{"formula": "Fe2ZrSiO6", "sg": "P4mm", "xc": "ML-DFT-r2SCAN", "high-frequency edge of the phonon DOS [1/cm]": 1003}